* CaNi4In6 in I-42m, no. 121: ML-r²SCAN modulus of elasticity in shear 48 GPa
* Cu2ZnBi2S5 in I-42d, no. 122: ML-r2SCAN+rVV10 modulus of elasticity in shear 19 GPa
* PdAuV2S4 in P-3m1, no. 164: ML-r²SCAN modulus of elasticity in shear 49 GPa
* Ru2TaO6 in P42/mnm, no. 136: ML-GGA-PBEsol modulus of elasticity in shear 94 GPa
* GaAs3 in R-3m, no. 166: ML-r²SCAN modulus of elasticity in shear 22 GPa
* HfZrTiZn in P4mm, no. 99: ML-r²SCAN modulus of elasticity in shear 49 GPa
* Mg4Zn7P6 in Im-3m, no. 229: ML-r²SCAN modulus of elasticity in shear 28 GPa
* Sb16O31 in P1, no. 1: ML-r2SCAN+rVV10 modulus of elasticity in shear 52 GPa
* CuNbS3 in Pnma, no. 62: ML-r²SCAN modulus of elasticity in shear 25 GPa
* CuTa6W5 in Amm2: ML-r²SCAN modulus of elasticity in shear 84 GPa
* Sc4Ti9SbSe2S3 in P3m1: ML-r²SCAN modulus of elasticity in shear 66 GPa
* Ru4Rh3Al in P4/mmm, no. 123: ML-r²SCAN modulus of elasticity in shear 153 GPa